Output of a DFT surrogate (not calculations).

We ran ML-r²SCAN on amorphous (SiO2)0.43(SnO2)0.22(ZnO)0.21(HfO2)0.14 (remark: a learned potential made the glass) and found that its zero-frequency dielectric constant is 9. We ran ML-r2SCAN with hybrid band edges on amorphous InTaO4 on 4H-SiC (remark: a learned potential made the glass; this method failed a lab check) and found that its conduction band offset of InTaO4 with respect to 4H-SiC is -0.6 eV. When a GaSbPb2S7(111) slab in P2/m, #10 (from the bulk band edges) is calculated with ML-r2SCAN+rVV10, the ionization potential is 5.5 eV. We ran an ML model of a dielectric-dependent hybrid with spin–orbit coupling on BaHf0.25Ti0.75O3/LaLuO3 on AgTaO3(001) (remark: this method failed a lab check) and found that its conduction band offset of LaLuO3 with respect to BaHf0.25Ti0.75O3 is 3.6 eV. When TlTiCsSeO6 in Cmcm, #63 is calculated with ML-r²SCAN, the me* is 1.7 m_e. We ran ML-r²SCAN on a Na2S2(10-11) slab in P-62m, #189 and found that its γ_surf is 0.4 J/m². We ran ML-r2SCAN+rVV10 on Ag2SeO3 in P21/c, #14 and found that its E_f is -0.6 eV per atom. When amorphous Al97Ge3 oxide is calculated with ML-r²SCAN (remark: a learned potential made the glass), the zero-frequency dielectric constant is 9. We ran ML-r²SCAN on ThAsS2O4F13 in Pmm2, #25 and found that its E_f is -2.4 eV per atom. We ran ML-r2SCAN with HSE06 band edges on Rh substituting for S in FePS in P21/c, #14 (growth conditions most conducive to defect formation) (remark: further charges may be stable) and found that its defect formation enthalpy with the Fermi energy at midgap is 2.5 eV. When Rh3S2 in I4/mmm is calculated with ML-rev-vdW-DF2, the E_f is -0.4 eV per atom. When a neutral Pt-site vacancy in Pt3Ge in Pnma, #62 (Pt-rich regime) is calculated with ML-r²SCAN, the formation enthalpy is 0.3 eV.